compound & symmetry & functional & result \\
\hline
C12H17N3S3 & P-1 & ML-r2SCAN+rVV10 & m_h* 7.1 m_0 \\
NaRbCa2Br6 & R3 & ML-r2SCAN+rVV10 & m_h* 7.3 m_0 \\
C13H9Al5O5Zn & C2/c & ML-r2SCAN+rVV10 & m_h* 5.1 m_0 \\
Ni8Zn11La14O47 & P1, #1 & ML-r2SCAN+U & m_h* 2.53 m_0 \\
YCrO3 & Pnma & ML-r2SCAN+U & m_h* 4.3 m_0 \\
MgCd2As2 & Fm-3m & ML-r2SCAN+rVV10, without spin-orbit coupling, averaged at 300 K, over all directions & mean hole effective mass m_h* 0.41 m_0 \\
Pb5Ta2S2O17 & P2_1/c, #14 & ML-DFT (r2SCAN) & m_h* 3.8 m_0 \\
C6H10S & C2/c, #15 & ML-DFT (r2SCAN) & m_h* 6.0 m_0 \\
GdSrO4 & I4122 & ML-r2SCAN+U & m_h* 3.3 m_0 \\
Na2LuSiO7P & P2_1/m, #11 & ML-DFT (r2SCAN) & m_h* 9.5 m_0 \\
GaCdLiS3 & Cc, #9 & ML-r2SCAN+rVV10 & m_h* 1.21 m_0 \\
C30H14CuF8O4 & P-1 & ML-r2SCAN+rVV10 & m_h* 14.6 m_0 \\
Cs2ZrBr6 & Fm-3m & ML-r2SCAN+rVV10 & m_h* 1.72 m_0 \\
PrTeCl & P4/nmm, #129 & ML-r2SCAN+rVV10 & m_h* 0.53 m_0 \\
Al3NaP6O20 & Aea2, #41 & ML-DFT (r2SCAN) & m_h* 6.6 m_0 \\
LiRbPo & P4/nmm, #129 & ML-r2SCAN+rVV10 & m_h* 1.02 m_0 \\
RbVO8P2 & P2_1/c, #14 & ML-DFT (r2SCAN) & m_h* 10.6 m_0 \\
ZnTiO3 & R-3 & ML-r2SCAN+U, without spin-orbit coupling, averaged at 300 K, over all directions & mean hole effective mass m_h* 2.32 m_0 \\
MnBa2S2F2 & P-4m2, #115 & ML-DFT (r2SCAN) & m_h* 4.4 m_0 \\
VPuO3 & P-1, #2 & ML-DFT (r2SCAN) & m_h* 11.7 m_0 \\
Tc2Zn5S6O6F2 & P-1, #2 & ML-DFT (r2SCAN) & m_h* 4.5 m_0 \\
Mg2BaP2 & Fddd, #70 & ML-r2SCAN+rVV10 & m_h* 0.78 m_0 \\
Zr6H20C9N2O3 & Cc & ML-r2SCAN+rVV10 & m_h* 6.2 m_0 \\
Ni4Ti4MgCa7O24 & C2/m, #12 & ML-r2SCAN+U & m_h* 2.83 m_0 \\
MoSr2BaN4 & Pmn2_1, #31 & ML-DFT (r2SCAN) & m_h* 2.65 m_0 \\
SmLiRb2Br6 & Fm-3m, #225 & ML-r2SCAN+rVV10 & m_h* 1.43 m_0 \\
C8H5Hf4CuO4 & P-1, #2 & ML-r2SCAN+rVV10 & m_h* 2.80 m_0 \\
FrAsH4 & Cmcm & ML-DFT (r2SCAN) & m_h* 1.02 m_0 \\
CsNaNiO2 & P1 & ML-r2SCAN+rVV10 & m_h* 9.2 m_0 \\
C3H4BN3 & C2/c, #15 & ML-r2SCAN+rVV10 & m_h* 4.6 m_0 \\
Rb3SmSb2 & Cmce & ML-r2SCAN+rVV10 & m_h* 1.56 m_0 \\
Ca3ZnSiSeO5 & P-1 & ML-DFT (r2SCAN) & m_h* 1.75 m_0 \\